P6₃/m Si₃N₄ (11-20) with a Fm-3m K₂Pt (111) overlayer | ML-r2SCAN+rVV10 with HSE06 band edges | band offset VBM(K₂Pt) − VBM(Si₃N₄) 0.94 eV
I-42m Ag₂ZnSnS₄ (001) with a Fm-3m BaTe (100) overlayer | ML-r2SCAN+rVV10 with HSE06 band edges | band offset VBM(BaTe) − VBM(Ag₂ZnSnS₄) 0.30 eV
I222 Ag₂BaSnSe₄ (010) with a F-43m SiC (111)B overlayer | ML-r2SCAN+rVV10 with HSE06 band edges | band offset VBM(SiC) − VBM(Ag₂BaSnSe₄) -1.74 eV
R-3m MgAl₂Se₄ (0001) with a Fm-3m LiCl (100) overlayer | ML-r2SCAN+rVV10 with HSE06 band edges | band offset VBM(LiCl) − VBM(MgAl₂Se₄) -2.47 eV